Surrogate-model predictions for known or invented materials (not simulated directly)

Calculations on a BaSnO3/SrxPb1−xSnO3 (x = 0.5) heterostructure, (001) orientation, at the in-plane lattice constant of KTaO3 with an ML model of a dielectric-dependent hybrid+SOC (remark: this method failed a lab check) yield a band offset VBM(BaSnO3) − VBM(Sr0.5Pb0.5SnO3) of -1.15 eV.